Values estimated by a neural network (not calculations).

ML-DFT-r2SCAN run on AgYbSi (P4/nmm) finished: unscreened plasma frequency = 2.98 eV